According to ML-r²SCAN+rVV10, P4/mmm PdHg(111) on I-42d CuGaSe2(101), fit 2 (remark: this method failed a lab check) has a work of separation of 1.09 J/m².
At the ML-r²SCAN+rVV10 level, stannite Cu2CdSnTe4(001) on top of cubic lead selenide (100) (remark: this method failed a lab check) shows a work of separation of 0.54 J/m².